# A fitted model's guesses

Calculations on a potassium monovacancy (V_K) in monoclinic K₂BaThS₄ (space group P2/m) (in the growth limit that most favours this defect) with ML-r²SCAN with HSE06 band edges (remark: further charges may be stable) yield a formation energy with Fermi level in mid gap of 0.41 eV.
With ML-r²SCAN with HSE06 band edges, we obtain for a magnesium monovacancy (V_Mg) in orthorhombic MgSrO₂ (space group Pnma) (in the growth limit that most favours this defect) (remark: further charges may be stable) a formation energy with Fermi level in mid gap of 0.57 eV.
With ML-r²SCAN with HSE06 band edges, we obtain for a strontium atom occupying a silver lattice site (Sr_Ag) in monoclinic C₆H₆AgNO₄ (space group P2₁/c) (in the growth limit that most favours this defect) (remark: further charges may be stable) a formation energy with Fermi level in mid gap of 1.85 eV.
With ML-r²SCAN+rVV10 with HSE06 band edges, we obtain for interstitial P in GaSiP (space group R3m) (in the growth that favours it most) (remark: further charges may be stable) a formation energy with Fermi level in mid gap of 3.39 eV.
With ML-r²SCAN+rVV10 with HSE06 band edges, we obtain for a copper monovacancy (V_Cu) in orthorhombic FrCuZrS₃ (space group Cmcm) (in the growth limit that most favours this defect) (remark: further charges may be stable) a formation energy with Fermi level in mid gap of 0.20 eV.
Calculations on antisite gallium on the copper sublattice (Ga_Cu) in tetragonal CuGa₂AsSe₂ (space group I4̄m2) (in the growth limit that most favours this defect) with ML-r²SCAN with HSE06 band edges (remark: further charges may be stable) yield a formation energy with Fermi level in mid gap of 0.69 eV.
Calculations on an oxygen monovacancy (V_O) in monoclinic YNbO₄ (space group P2₁/c) (in the growth limit that most favours this defect) with ML-r²SCAN with HSE06 band edges (remark: further charges may be stable) yield a formation energy with Fermi level in mid gap of -1.20 eV.
Calculations on a lithium atom occupying a zinc lattice site (Li_Zn) in orthorhombic SrCaZnP₂ (space group Cmc2₁) (in the growth limit that most favours this defect) with ML-r²SCAN with HSE06 band edges (remark: further charges may be stable) yield a formation energy with Fermi level in mid gap of 0.13 eV.
Calculations on an indium atom occupying a silicon lattice site (In_Si) in orthorhombic Zn₂Ga₄Si₅O₁₈ (space group Cccm) (in the growth limit that most favours this defect) with ML-r²SCAN with HSE06 band edges (remark: further charges may be stable) yield a formation energy with Fermi level in mid gap of 2.39 eV.
Calculations on interstitial H in MgTa2N3 (space group P63/mcm) with an ML model of the study of a defect (r²SCAN, against HSE06's band edges) (remark: further charges may be stable) yield a defect's formation energy in mid-gap, under the growth that favours it of 2.82 eV.
With ML-r²SCAN+rVV10 with HSE06 band edges, we obtain for a magnesium atom occupying a beryllium lattice site (Mg_Be) in tetragonal Cd₄BeSe₅ (space group I4̄) (in the growth limit that most favours this defect) (remark: further charges may be stable) a formation energy with Fermi level in mid gap of -0.02 eV.
Calculations on a strontium atom occupying a silver lattice site (Sr_Ag) in tetragonal AgCd₂AlTe₄ (space group I4̄2m) (in the growth limit that most favours this defect) with ML-r²SCAN+rVV10 with HSE06 band edges (remark: further charges may be stable) yield a formation energy with Fermi level in mid gap of 1.57 eV.